Estimates from a network trained on simulations (not calculations)

At the ML-r2SCAN+rVV10 level, trigonal Ba5Ta4O15(0001) deposited on trigonal SrSb2O6(11-20) (remark: this method failed a lab check) shows a work of separation per unit area of 0.83 J m⁻².
At the ML-r2SCAN+rVV10 level, trigonal Ti2O(0001) deposited on rhombohedral La2GeI2(0001) (remark: this method failed a lab check) shows a work of separation per unit area of 1.08 J m⁻².